# Machine-learning estimates (not simulated directly)

ML-r2SCAN+U shifted to the HSE06 gap run on CuMn3FeO6 in R-3c finished: refractive index in the long-wavelength limit = 2.58
ML-r2SCAN+U shifted to the HSE06 gap run on Fr2TlFeCoO4 in P-1 finished: refractive index in the long-wavelength limit = 2.03
ML-r2SCAN+rVV10 shifted to the HSE06 gap run on SrAgAsO3 in P21/m finished: refractive index in the long-wavelength limit = 2.01
ML-r2SCAN+U+rVV10 shifted to the HSE06 gap run on GePtI6 in P-31m finished: refractive index in the long-wavelength limit = 2.77
ML-r2SCAN shifted to the HSE06 gap run on niobium(V) oxide in Pmma finished: refractive index in the long-wavelength limit = 2.18
ML-r2SCAN shifted to the HSE06 gap run on Rb2SrHgF6 in P21/c finished: refractive index in the long-wavelength limit = 1.486
ML-r2SCAN shifted to the HSE06 gap run on ScTaRh2Sb2 in Pmn21 finished: refractive index in the long-wavelength limit = 3.84
ML-r2SCAN+rVV10 shifted to the HSE06 gap run on PtSn3S8 in R-3m finished: refractive index in the long-wavelength limit = 2.78
ML-r2SCAN+U shifted to the HSE06 gap run on Li2CaTeO6 in P3m1 finished: refractive index in the long-wavelength limit = 1.76
ML-r2SCAN shifted to the HSE06 gap run on LuY(BO3)2 in P3 finished: refractive index in the long-wavelength limit = 1.78
ML-r2SCAN shifted to the HSE06 gap run on Sc6W3Se3O23 in I-42m finished: refractive index in the long-wavelength limit = 2.11
ML-r2SCAN shifted to the HSE06 gap run on RbLiH2 in Fddd finished: refractive index in the long-wavelength limit = 1.67
ML-r2SCAN+rVV10 shifted to the HSE06 gap run on Rb2Na2ZnP2 in R-3m finished: refractive index in the long-wavelength limit = 2.25
ML-r2SCAN+rVV10 shifted to the HSE06 gap run on TlBCl3 in Pnnm finished: refractive index in the long-wavelength limit = 1.88
ML-r2SCAN shifted to the HSE06 gap run on Cu5V2O10 in P21/c finished: refractive index in the long-wavelength limit = 2.23
ML-r2SCAN shifted to the HSE06 gap run on Na2RuIO6 in P21/c finished: refractive index in the long-wavelength limit = 2.64